# A fitted model's guesses for known or invented materials (not first-principles results)

ML-DFT-r2SCAN run on V4Ag2O11 [#12] finished: r2SCAN electronic dielectric constant = 6.8
ML-DFT-HSE06 run on Rb2Te3O7 [P-1] finished: electronic dielectric constant = 3.2
ML-r2SCANh run on Sc8TiPtO16 [C2/m] finished: electronic dielectric constant = 4.5
ML-DFT-HSE06 run on NiKCl3 [#194] finished: electronic dielectric constant = 3.0
ML-DFT-r2SCAN run on Li8CaHf8Mg3N16 [C2/c] finished: electronic dielectric constant = 6.8
ML-DFT-HSE06 run on Bi2Ba2O5 [#147] finished: electronic dielectric constant = 4.0
ML-DFT-HSE06 run on V4Ba3O13 [#15] finished: electronic dielectric constant = 3.1
ML-r2SCAN and r2SCAN+rVV10 run on InSiS3 [#162] finished: electronic dielectric constant = 6.3
ML-DFT-r2SCAN run on TaSr3AgO6 [#167] finished: electronic dielectric constant = 4.1
ML-r2SCAN and r2SCAN+rVV10 run on W2SeS3 [#187] finished: electronic dielectric constant = 11
ML-DFT-HSE06 run on WMnSrO6 [#14] finished: electronic dielectric constant = 4.5
ML-DFT-r2SCAN run on Ta2Ra2Ba3O11 [#2] finished: electronic dielectric constant = 3.9